Machine-learning estimates, not calculations

4H-SiC, gallium at the silicon position paired with vanadium at the silicon position | estimated HSE06 hybrid DFT (remark: shallow levels aren't counted) | E(-2/-1) - E_VBM 2.56 eV
2H-WSe₂ (space group P6₃/mmc), P_Se-Sr_W associate | surrogate HSE06 hybrid DFT (remark: shallow levels aren't counted) | E_CBM - E(-1/0) 1 eV
diamond cubic Si, Ag_Si-Siᵢ associate | estimated HSE06 hybrid DFT | pair binding energy for n-type limit, E_F = E_c (isolated defects minus complex) 2.77 eV
tetragonal ZrO₂ (space group P4₂/nmc), v_Zr-mediated Ge_Zr diffusion, q = -4 | estimated r2SCAN meta-GGA | migration barrier 2.74 eV
α-quartz GeO₂ (space group P3₁21), As_Ge-Niᵢ associate | estimated HSE06 hybrid DFT | pair binding energy for n-type limit, E_F = E_c (isolated defects minus complex) 0.9 eV
wurtzite GaN (space group P6₃mc), titanium diffusing interstitially, q = +1 | estimated r2SCAN meta-GGA | migration barrier 1.84 eV
θ-Al₂O₃, Ga_O-S_O associate | ML-estimated HSE06 hybrid DFT (remark: shallow levels aren't counted) | E_CBM - E(0/+1) 3.03 eV
HfZrO4 (space group Pc), Cd on Hf's site next to P on Hf's site, an ordered alloy | surrogate HSE06 hybrid DFT | pair binding energy for (Cd_Hf–P_Hf)⁻⁵ from Cd_Hf⁻² + P_Hf⁻³ (isolated defects minus complex) -0.34 eV
HfO2 (space group Pca21), La on Hf's site next to interstitial K | ML-predicted HSE06 hybrid DFT | pair binding energy for (La_Hf–Kᵢ)⁺² from La_Hf⁺¹ + Kᵢ⁺¹ (isolated defects minus complex) 0.11 eV
molybdenite (MoS₂) (space group P6₃/mmc), Ba_Mo-Hᵢ associate | ML-HSE06 hybrid DFT | pair binding energy for neutral pair from neutral constituents (isolated defects minus complex) 1.7 eV
MgO (space group Fm3̄m), Y_Mg-v_O associate | estimated HSE06 hybrid DFT | pair binding energy for (Y_Mg–v_O)⁰ from Y_Mg⁰ + v_O⁰ (isolated defects minus complex) 0.91 eV
GaAs (space group F-43m), C migration by the interstitial mechanism, zinc-blende, charge -2 | ML-r2SCAN meta-GGA | migration barrier 1.02 eV
ZnTe (space group F-43m), Fe migration by the vacancy mechanism, zinc-blende, on Zn's site, paired with a vacancy of Zn, charge 0 | ML-predicted r2SCAN meta-GGA | migration barrier 1.38 eV
α-quartz SiO2 (space group P3221), Ge on Si's site next to Li on Si's site | ML-HSE06 hybrid DFT | pair binding energy for (Ge_Si–Li_Si)⁻² from Ge_Si⁰ + Li_Si⁻² (isolated defects minus complex) 0.25 eV
rhombohedral LaAlO3 (space group R-3c), Mo on La's site next to interstitial Co | ML-predicted HSE06 hybrid DFT | pair binding energy for (Mo_La–Coᵢ)⁰ from Mo_La⁰ + Coᵢ⁰ (isolated defects minus complex) 1.41 eV
zinc-blende InP (space group F-43m), As on In's site next to a vacancy of P | estimated HSE06 hybrid DFT | pair binding energy for (As_In–v_P)⁻¹ from As_In⁰ + v_P⁻¹ (isolated defects minus complex) 1.08 eV
diamond-cubic Ge, Bi_Ge-Nᵢ associate | ML-HSE06 hybrid DFT | pair binding energy for (Bi_Ge–Nᵢ)⁰ from Bi_Ge⁺¹ + Nᵢ⁻¹ (isolated defects minus complex) 0.75 eV
zinc-blende ZnS (space group F4̄3m), tin diffusing interstitially, q = 0 | ML-estimated HSE06 hybrid DFT | migration barrier 0.78 eV
AlAs (space group F-43m), Si migration by the interstitial mechanism, zinc-blende, charge +4 | estimated r2SCAN meta-GGA | migration barrier 1.92 eV
rutile SnO₂, P_Sn-Zn_Sn associate | surrogate HSE06 hybrid DFT | pair binding energy for (P_Sn–Zn_Sn)⁰ from P_Sn⁺¹ + Zn_Sn⁻¹ (isolated defects minus complex) 1.11 eV
2H-WS₂, Sc_W-Nᵢ associate | estimated HSE06 hybrid DFT (remark: shallow levels aren't counted) | E_CBM - E(-2/-1) 0.21 eV
hexagonal La₂O₃, Mg_La-S_O associate | surrogate HSE06 hybrid DFT | pair binding energy for (Mg_La–S_O)⁺⁷ from Mg_La⁺¹ + S_O⁺⁶ (isolated defects minus complex) 2.48 eV
zinc-blende ZnSe (space group F4̄3m), ruthenium diffusing interstitially, q = +1 | estimated r2SCAN meta-GGA | migration barrier 0.78 eV
zinc-blende GaSb (space group F-43m), O on Sb's site next to interstitial Cl | surrogate HSE06 hybrid DFT (remark: shallow levels aren't counted) | E(-2/0) - E_VBM 0.69 eV
sinoite (Si₂N₂O), As_Si-Cl_O associate | ML-estimated HSE06 hybrid DFT | pair binding energy for (As_Si–Cl_O)⁺² from As_Si⁺¹ + Cl_O⁺¹ (isolated defects minus complex) -0.68 eV
tetragonal SrTiO₃ (space group I4/mcm), phosphorus diffusing interstitially, q = -1 | surrogate r2SCAN meta-GGA | migration barrier 1.23 eV
cubic Sc₂O₃, Fe_Sc-N_O associate | surrogate HSE06 hybrid DFT | pair binding energy for neutral pair from neutral constituents (isolated defects minus complex) 0.74 eV
monoclinic Ga₂O₃, Ge_Ga-Mnᵢ associate | surrogate HSE06 hybrid DFT | pair binding energy for (Ge_Ga–Mnᵢ)⁺⁴ from Ge_Ga⁺¹ + Mnᵢ⁺³ (isolated defects minus complex) -1.12 eV
h-BN, S_N-Y_B associate | ML-predicted HSE06 hybrid DFT (remark: shallow levels aren't counted) | E(+1/+2) - E_VBM 0.26 eV
fluorite CaF₂, Re_Ca-Kᵢ associate | estimated HSE06 hybrid DFT (remark: shallow levels aren't counted) | E(0/+1) - E_VBM 7.47 eV
InGaZnO₄ (space group P2/m), B_Ga-K_Ga associate, chemically ordered alloy | ML-estimated HSE06 hybrid DFT (remark: shallow levels aren't counted) | E_CBM - E(+1/+2) 2.8 eV
β-Si₃N₄, Lu_Si-Y_Si associate | ML-predicted HSE06 hybrid DFT (remark: shallow levels aren't counted) | E(0/+1) - E_VBM 0.33 eV